Estimated by a model fitted to DFT

cubic MgAl2O4(111)/trigonal MgAl2C2(0001) by estimated r²SCAN+rVV10 -> ideal work of separation 2.02 J/m2
cubic Li2S(110)/orthorhombic CaZrO3(100) by estimated r²SCAN+rVV10 -> ideal work of separation 1.33 J/m2
tetragonal Cu2CdSiTe4(001)/orthorhombic AlO2H(100) by estimated r²SCAN+rVV10 -> ideal work of separation 0.38 J/m2
interface between Sb(0001) and LaAlO3(10−14) by estimated r²SCAN+rVV10 (remark: this method failed a lab check: a work of adhesion's change between two substrates) -> ideal work of separation 0.4 J/m2